# Approximate values from a learned model for known or invented materials

With ML-r2SCAN+rVV10 with HSE06 band edges, we obtain for substitutional strontium on the potassium site (Sr_K) in K3Ag3As2 [R-3m, no. 166] (remark: further charges may be stable) an E(+/0) - E_VBM of 1.62 eV.
With an ML model of a dielectric-dependent hybrid + spin-orbit coupling, we obtain for the LaScO3–Ba0.5Sr0.5TiO3 heterointerface grown on Sr0.5Ca0.5Zr0.75Ti0.25O3(001) (remark: this method failed a lab check) an electron barrier from the first layer into the second layer of -2.67 eV.